Rough figures, taken from calculations and perturbed at random.

When Sn on In's site next to Zn on In's site in zinc-blende InP (F-43m) is treated with approximate DFT-HSE06, the binding energy (positive if they attract) (Sn_In(+1) + Zn_In(-1) → Sn_In–Zn_In(0)) is 0.70 eV.
In the case of a nearest-neighbor Sc<sub>Hf</sub>–V<sub>O</sub> pair in baddeleyite-type HfO<sub>2</sub>, the transition level above valence band (+2/+1) from approximate PBE0 is about -0.22 eV.
Here the free energy of segregation to grain boundaries for the Pt impurity in Ni at T = 550 K is given by approximate DFT-r2SCAN as -0.49 eV.
The migration barrier (in all three dimensions) obtained with approximate DFT-r2SCAN for interstitial boron diffusion in indium phosphide (InP) (q = +3) (remark: The lowest form's or the saddle's largest moves, in the smaller cell and then in HSE06, add up to over 0.8 Å, so HSE06's value is less sure) is 1.1 eV.
The approximate DFT-r2SCAN number for the upper bound on the migration barrier (in all three dimensions) of diffusion of lanthanum-site calcium via lanthanum vacancies in lanthanum oxide (La<sub>2</sub>O<sub>3</sub>) (P-3m1, trigonal, hexagonal, q = -4) (remark: The guest and the vacancy have formal charges of one sign, so they may repel, and be kept together only by the definition) is 1.33 eV.
Applied to a nearest-neighbor Al<sub>Y</sub>–F<sub>O</sub> pair in cubic Y<sub>2</sub>O<sub>3</sub> (Ia-3, cubic), approximate DFT-r2SCAN gives the transition level above valence band (+2/+1) as about 0.0 eV.
The value we adopt for the approximate PBE0 transition level above valence band (0/-1) of a nearest-neighbor Ga<sub>Ge</sub>–Ga<sub>Ge</sub> pair in rutile GeO<sub>2</sub> (P4<sub>2</sub>/mnm, tetragonal) is about 0.8 eV.
The approximate DFT-r2SCAN functional places the segregation energy (from the interior of GaN) for the B-on-Al or B-on-Ga substitutional defect at the interface of Al<sub>0.25</sub>Ga<sub>0.75</sub>N on (0001) GaN (0.71×10¹⁴ per cm²) at about 0.06 eV.
Going by approximate r2SCAN+rVV10 with HSE06 band edges, the conduction offset (film less substrate) for a tetragonal K<sub>2</sub>PdCl<sub>4</sub> (111)/orthorhombic ScAlN<sub>2</sub> (010) [wurtzite (10-10)] junction should be about -2.68 eV.
For the carbon interstitial at site 2 (3 Ti, 1 Ge and 4 Si neighbours) in an amorphous Ti<sub>0.50</sub>(Si,Ge)0.50 contact layer on Si<sub>0.5</sub>Ge<sub>0.5</sub> (sample 16), the segregation energy from the bulk expected from approximate HSE06 + SOC is about -0.80 eV.
Based on approximate DFT-r2SCAN, the solute-vacancy binding energy (positive if they attract) for W migration by the vacancy mechanism in Ru (P63/mmc, hcp, on Ru's site, paired with a vacancy of Ru) is estimated at 0.14 eV.
For reference, the approximate DFT-HSE06 binding energy (positive if they attract) (Si_Hf(-2) + O_i(-2) → Si_Hf–O_i(-4)) for a nearest-neighbor Si<sub>Hf</sub>–O<sub>i</sub> pair in monoclinic HfO<sub>2</sub> (remark: some electrons of Si_Hf–O_i(-4) may be the host's own; Si_Hf–O_i(-4) may not be converged; some electrons of Si_Hf(-2) may be the host's own) is 0.16 eV.
According to approximate DFT-HSE06, the binding energy (positive if they attract) (Sr_Zr(-2) + F_i(-1) → Sr_Zr–F_i(-3)) for Sr on Zr's site next to interstitial F in monoclinic ZrO2 (P21/c) (remark: Sr_Zr–F_i can rearrange into a lower defect; F_i can rearrange into a lower defect) equals 0.58 eV.
Approximate DFT-r2SCAN predicts the unrelaxed work of separation for a film of largely disordered Al on a-ZrO<sub>2</sub>, with 7 O/nm² at the interface (remark: a learned potential made the glass) to be 4.0 J/m².
Approximate PBE0 predicts the transition level above valence band (+2/0) for a nearest-neighbor N<sub>O</sub>–Y<sub>La</sub> pair in hexagonal La<sub>2</sub>O<sub>3</sub> (remark: the host may rearrange around N_O–Y_La(+2)) to be about 2.4 eV.
When Fe on Ga's site in wurtzite GaN (P63mc) is treated with approximate DFT-HSE06, the transition level below conduction band (0/-1) is about 0.01 eV.
The predicted electron barrier from the lower sheet into the upper for GeI2 on HfNBr, using approximate r2SCAN+rVV10 with HSE06 band edges, is about 0.3 eV.
Q: What is the approximate DFT-r2SCAN partition energy (inside Al0.25Ga0.75As less inside GaAs) for Bi in place of As at the interface of Al0.25Ga0.75As on GaAs(001) (1.56×10¹⁴ per cm²)? A: about 0.18 eV.
